Estimates, from a fitted model

Take the ML-estimated melting temperature of Sr$_2$PI to be 1700 K.

The ML-estimated Debye temperature θ_D of DyMn$_{5.79}$Ga$_{6.21}$ is 431 kelvin (room temperature).

Summary
MoSb3
ML-estimated formation enthalpy: -0.03 eV/atom

AgNbP$_2$O$_8$ is described by an ML-estimated volume per atom of 13.77 Å³.